Wherever a method is named below, the value is a machine-learned estimate of what it would give, not a calculation or measurement. Some random noise has been added.

In this work, the relaxed film-substrate work of separation for the NiAl(110)/molybdenum disilicide-structured MoSi2(001) stack with 13.0 atoms of carbon per square nanometre between the layers (remark: not checked against measurements) at the surrogate r2SCAN meta-GGA level is 0.96 J/m².
The binding energy (positive if they attract) (between neutral defects) that surrogate HSE06 hybrid DFT assigns to N on Ge's site next to interstitial Li in diamond-cubic Ge (Fd-3m) is 1.0 eV.
Turning to Br on Si's site next to Se on Si's site in diamond cubic Si (Fd-3m), the surrogate HSE06 hybrid DFT binding energy (positive if they attract) (between neutral defects) amounts to 2.6 eV.
The surrogate HSE06 hybrid DFT prediction for the interstitial binding energy (relative to the existing neutral cluster and a distant neutral interstitial, positive if bound) of a vacancy with two B on neighbouring lattice sites in Ge after capturing one tungsten atom in an interstitial position is 4.8 eV.
The table lists the surrogate HSE06 hybrid DFT binding energy E$_{b}$ (neutral pair from neutral constituents, positive means attraction) for a Ni-for-Ge substitution neighboring an interstitial Ta atom in zinc-blende Si$_{0.5}$Ge$_{0.5}$ (alloy with ordered site occupancy) as 2.34 eV.
The value we adopt for the surrogate HSE06 hybrid DFT total binding energy (fully separated minus clustered, neutral charge states throughout) of a cluster of two P substituted next to a vacancy in diamond-cubic germanium is 2.8 eV.
The table lists the surrogate r2SCAN meta-GGA interfacial segregation energy (energy at the preferred interface site, taking the semiconductor interior as zero) for an interface between Sc3Si5 (AlB2 type with ordered vacancies) and Si(001) containing the Ni_i defect (remark: an idealized interface) as -2.3 eV.
In the case of the germanium-on-Si substitution at the interface of Si(111) with an overlayer of LaIr5 (remark: an idealized interface), the interface segregation energy from surrogate r2SCAN meta-GGA is 0.0 eV.
Estimated interstitial-to-cluster binding energy for a single fluorine interstitial added to a single Te2V defect in diamond-cubic germanium (remark: all defects neutral) (surrogate HSE06 hybrid DFT): about 1.8 eV.
Note that the surrogate r2SCAN meta-GGA work of separation (relaxed, with the impurity staying on whichever surface gives the lower energy) for CuAl2-structured Ta2Si(112) coated with Ba(110), with 9.5 atoms of sulfur per square nanometre at the boundary (remark: not checked against measurements) is 1.1 J/m².
Modelling rutile-structured RuO2(100) covered first with 2.9 atoms/nm² of hydrogen and then with Pt(111) (remark: this method has passed no lab check, and failed one on pairs that react) with surrogate r²SCAN+rVV10, one finds that the relaxed work of separation is about 1.6 J/m².
Next is a bismuth–chlorine defect pair (Bi_Ge–Clᵢ) in germanium (Ge), where surrogate HSE06 hybrid DFT puts the binding energy (positive if they attract) (between neutral defects) at 0.45 eV.
Our surrogate r²SCAN+rVV10 estimate of the interfacial work of separation (both surfaces relaxed, impurity retained by the one that binds it more strongly) for Bi(0001) deposited over manganese at 10.9 atoms per nm² on B-terminated aluminium diboride-structured HfB2(0001) (remark: this method has passed no lab check, and failed one on pairs that react) is about 2.24 J/m².
